According to ML-r2SCAN meta-GGA, triclinic Ba₂Sb₇O₁₈ in P1̄, No. 2 has an elastic tensor component C12 of 59 GPa.
At the ML-r2SCAN meta-GGA level, tetragonal ScAu₂Si₂ in I4/mmm, No. 139 shows an elastic tensor component C12 of 84 GPa.
According to ML-r2SCAN meta-GGA, tetragonal YCTi₆ in P4/mmm, No. 123 has an elastic tensor component C12 of 66 GPa.
According to ML-r2SCAN meta-GGA, trigonal YbMg₃Zn₂ in P3m1, No. 156 has an elastic tensor component C12 of 33 GPa.
According to ML-r2SCAN+U, hexagonal Li₂GeW₃O₈ in P6₃mc, No. 186 has an elastic tensor component C12 of 125 GPa.
According to ML-r2SCAN meta-GGA, tetragonal MgIr₂Cu in P4/mmm, No. 123 has an elastic tensor component C12 of 159 GPa.
At the ML-r2SCAN+U level, rhombohedral Mg₃Ni₃MnO₈ in R3̄m, No. 166 shows an elastic tensor component C12 of 97 GPa.
At the ML-r2SCAN+U level, monoclinic BaSiF₅ in C2/c, No. 15 shows an elastic tensor component C12 of 15 GPa.
According to ML-r2SCAN meta-GGA, triclinic La₆MgGa₁₂Cu₂Sb₃ in P1, No. 1 has an elastic tensor component C12 of 44 GPa.
According to ML-r2SCAN meta-GGA, monoclinic Ag₂Fe₂F in C2/c, No. 15 has an elastic tensor component C12 of 79 GPa.
At the ML-r2SCAN+U level, orthorhombic NiWO₄ (nickel tungstate) in Cmcm, No. 63 shows an elastic tensor component C12 of 55 GPa.
At the ML-r2SCAN meta-GGA level, tetragonal Po₃Zn₂Ge in P4/mmm, No. 123 shows an elastic tensor component C12 of 30 GPa.
At the ML-r2SCAN+rVV10 level, triclinic C₁₄H₉CuB₆S in P1̄, No. 2 shows an elastic tensor component C12 of 21 GPa.
According to ML-r2SCAN+rVV10, tetragonal Ca₄Sn₂N in I4/mmm, No. 139 has an elastic tensor component C12 of 31 GPa.
At the ML-r2SCAN meta-GGA level, orthorhombic Dy₃Zn₁₁Ir₃Au₁₂ in Fmmm, No. 69 shows an elastic tensor component C12 of 105 GPa.
According to ML-r2SCAN meta-GGA, monoclinic Sr₈RhAg₂ in C2/m, No. 12 has an elastic tensor component C12 of 12 GPa.
At the ML-r2SCAN meta-GGA level, orthorhombic BaAgSn₂ in Cmcm, No. 63 shows an elastic tensor component C12 of 31 GPa.
According to ML-r2SCAN meta-GGA, Hg2Mo2S7 in P-1 has an elastic tensor component C12 of 15 GPa.
At the ML-r2SCAN+rVV10 level, orthorhombic CsCeBeSe₃ in Cmcm, No. 63 shows an elastic tensor component C12 of 12 GPa.
At the ML-r2SCAN meta-GGA level, trigonal Ca₃P₆O₆N₈ in P3̄, No. 147 shows an elastic tensor component C12 of 85 GPa.
At the ML-r2SCAN meta-GGA level, orthorhombic Sc₃ZnGa₃ in Imm2, No. 44 shows an elastic tensor component C12 of 61 GPa.
At the ML-r2SCAN meta-GGA level, ScInHgF8 in Fm-3m shows an elastic tensor component C12 of 45 GPa.
At the ML-r2SCAN meta-GGA level, orthorhombic Sc₇Pt₂S₂ in Imm2, No. 44 shows an elastic tensor component C12 of 74 GPa.
According to ML-r2SCAN+rVV10, BaAgCrS3 in P21/m has an elastic tensor component C12 of 38 GPa.